Surrogate-model predictions

Bi₂Ir₂O₇(111) deposited on Fe(111) by surrogate r2SCAN+rVV10 → ideal work of separation 2.93 J/m^2
Ti₂O(0001) deposited on Mg(10-10) by surrogate r2SCAN+rVV10 → ideal work of separation 2.5 J/m^2
film of V(110) on MoO₂(100) (tugarinovite type) by surrogate r2SCAN+rVV10 (remark: this method has passed no lab check, and failed one on pairs that react) → ideal work of separation 3.95 J/m^2
NiSi(011) deposited on Cr₃C(001) by surrogate r2SCAN+rVV10 → ideal work of separation 4.93 J/m^2
TiRu(111) deposited on VP(10-10) by surrogate r2SCAN+rVV10 → ideal work of separation 3.88 J/m^2
Cmcm Nb2B3(010) on P42/mnm ZnF2(110) by surrogate r2SCAN+rVV10 (remark: this method failed a lab check: work of separation) → ideal work of separation 1.81 J/m^2
SiO₂(001) (P4₁2₁2) deposited on HfO₂(001) (Pbca) by surrogate r2SCAN+rVV10 → ideal work of separation 3.1 J/m^2
Sn(110) deposited on Ti₃InN(110) by surrogate r2SCAN+rVV10 → ideal work of separation 3.39 J/m^2
LaCuO₃(01-12) deposited on ZnSnP₂(100) by surrogate r2SCAN+rVV10 (remark: this method failed a lab check: work of separation) → ideal work of separation 3.69 J/m^2
Bi₂O₂Te(112) deposited on SnSe₂(0001) by surrogate r2SCAN+rVV10 → ideal work of separation 0.36 J/m^2
TiB₂(10-11) deposited on Sn(100) by surrogate r2SCAN+rVV10 → ideal work of separation 1.83 J/m^2
Ni₂Si(001) deposited on Ca₂Ta₂O₇(100) by surrogate r2SCAN+rVV10 (remark: this method failed a lab check: work of separation) → ideal work of separation 1.05 J/m^2
PtAl(111) deposited on cubic C(111) by surrogate r2SCAN+rVV10 (remark: this method failed a lab check: work of separation) → ideal work of separation 3.93 J/m^2
MgAu(110) deposited on CaAg(001) by surrogate r2SCAN+rVV10 → ideal work of separation 1.66 J/m^2
Ta₅Si₃(110) deposited on Rb₂PbCl₆(110) by surrogate r2SCAN+rVV10 (remark: this method failed a lab check: work of separation) → ideal work of separation 2.31 J/m^2
TiTe₂(0001) deposited on Mg(0001) by surrogate r2SCAN+rVV10 → ideal work of separation 0.75 J/m^2